Machine-learning estimates, not calculations

compound & functional & remark & interface separation energy [J m-2] \\
\hline
film of tetragonal TaO2(100) on rhombohedral LiPb(10-11) & surrogate r2SCAN+rVV10 & - & 1.2 \\
film of hexagonal Pt2Si3(10-10) on α-Li3N(11-20) & surrogate r2SCAN+rVV10 & this method failed a lab check: work of separation & 2.59 \\
film of tetragonal NbAs(103) on monoclinic Ta2O5(110) & surrogate r2SCAN+rVV10 & this method failed a lab check: work of separation & 0.76 \\
film of α-Pa(101) on tetragonal ThOS(001) & surrogate r2SCAN+rVV10 & this method failed a lab check: work of separation & 1.9 \\